Estimates for ideal, clean interfaces

When Ru(0001) [P63/mmc]/CaHBr(001) [P4/nmm] is calculated with ML-predicted r2SCAN+rVV10 (remark: this method failed a lab check: work of separation), the work of separation (WoS) is 0.37 J/m^2.

We ran ML-predicted r2SCAN+rVV10 on BaNbO3(100) [Pm-3m]/Re(0001) [P63/mmc] and found that its work of separation (WoS) is 2.55 J/m^2.